Approximate values from a learned model for real and hypothetical materials.

Compound	Method	Remark	Predicted Tauc gap [eV]
glassy Ge–As–Te–Se (17 at.% Ge, 5 at.% As, 32 at.% Te and 46 at.% Se)	ML-r2SCAN with HSE06's shift	a learned potential made the glass; this method failed a lab check	1.1
glassy Ta₀.₆₂Ca₀.₃₁P₀.₀₇Ox	ML-r2SCAN with HSE06's shift	a learned potential made the glass; this method failed a lab check	4.9
glassy Hf₀.₃₁Si₀.₂₉Zr₀.₂₉Al₀.₁₁Ox	ML-r2SCAN with HSE06's shift	a learned potential made the glass; this method failed a lab check	5.5
amorphous Ge40Se18Te42	ML-r2SCAN with HSE06's shift	a learned potential made the glass; this method failed a lab check	0.6
amorphous Si51B33Y16 oxide	ML-r2SCAN with HSE06's shift	a learned potential made the glass; this method failed a lab check	6.8
glassy Sn₀.₆₉In₀.₁₄Hf₀.₁W₀.₀₇Ox	ML-r2SCAN with HSE06's shift	a learned potential made the glass; this method failed a lab check	2.9
amorphous P51Ta49 oxide	ML-r2SCAN with HSE06's shift	a learned potential made the glass; this method failed a lab check	4.8
glassy W-Al-Te-Si-O-N (cation ratio W:Al:Te:Si = 34:28:22:16, N/(N+O) = 0.27)	ML-r2SCAN with HSE06's shift	a learned potential made the glass; this method failed a lab check	3.4
glassy Mg₀.₅₇Al₀.₄₃Ox	ML-r2SCAN with HSE06's shift	a learned potential made the glass; this method failed a lab check	4.7
glassy Ge–Te–Se (10 at.% Ge, 64 at.% Te and 26 at.% Se)	ML-r2SCAN with HSE06's shift	a learned potential made the glass; this method failed a lab check	0.7
glassy Nb₀.₃₅Al₀.₂₉Si₀.₂₅Ga₀.₁₁Ox	ML-r2SCAN with HSE06's shift	a learned potential made the glass; this method failed a lab check	4.5
amorphous Si55La38Al7 oxide	ML-r2SCAN with HSE06's shift	a learned potential made the glass; this method failed a lab check	6.5